Machine-learning estimates, not calculations

Within ML-predicted HSE06, vanadium on the C site adjacent to a H interstitial defect in 4H-carborundum (remark: shallow levels aren't counted) is found to have a transition level above valence band (+2/0) of 1.22 eV.